Formula	Symmetry	Case	Method	Remark	Result
Li3CeU2Se6	C2/m	-	ML-r2SCAN+rVV10	-	r2SCAN-BTE orientationally averaged lattice thermal conductivity at room temperature in the isotopically pure limit 2.16 W/mK
amorphous Si16Se61S23	-	-	ML-r2SCAN with HSE06's shift	a learned potential made the glass; this method failed a lab check	predicted optical band gap Eg from the Tauc plot 1.79 eV
In5TlS6	P2_1/m	-	ML-r²SCAN	-	hole mass 0.73 m0
Ag2RbCl3	Immm	-	ML-r2SCAN and r2SCAN+rVV10	-	static dielectric constant 9.1
InSe(0001) (P6_3/mmc) on a tetragonal Si3Ge(210) [diamond structure (310)] substrate	-	-	ML-r2SCAN+rVV10 with HSE06 band edges	-	valence band lineup (InSe measured from Si3Ge) -0.37 eV
NH3BH3	Cmc21	(100) surface, from the bulk band edges	ML-HSE	-	E_vac − E_VBM 7.85 eV
B	Im-3m	B migration by the interstitial mechanism, path: the easiest	ML-r2SCAN on a learned potential's paths	-	migration barrier Em 0.44 eV
Mo host with C solute at T = 550 K	-	-	ML-r²SCAN	-	grain-boundary segregation free energy ΔG_seg -2.27 eV